Estimated by a model fitted to DFT

Formula  Theory  Remark  Work of separation W_sep [J/m2]
cubic NbC(100) deposited on tetragonal TaP(103)  ML-predicted r²SCAN+rVV10  -  1.68
cubic TmTl(110) deposited on cubic ScNi2(100)  ML-predicted r²SCAN+rVV10  -  2.77
cubic AlAs(110) deposited on monoclinic Bi2In4S9(100)  ML-predicted r²SCAN+rVV10  -  0.8
I41/a AgTcO4(101) on I-42d ZnCN2(110)  ML-predicted r²SCAN+rVV10  -  0.79
tetragonal Ba2CaWO6(112) deposited on trigonal La2O3(0001)  ML-predicted r²SCAN+rVV10  -  1.39
Pm-3m VIr3(100) on Fddd Sc2S3(001)  ML-predicted r²SCAN+rVV10  this method failed a lab check: work of separation  2.03
SiO2(001) [I-42d] deposited on InSe(0001) [P6_3/mmc]  ML-predicted r²SCAN+rVV10  -  0.6
tetragonal IrO2(110) deposited on hexagonal GaS(0001)  ML-predicted r²SCAN+rVV10  this method failed a lab check: work of separation  0.41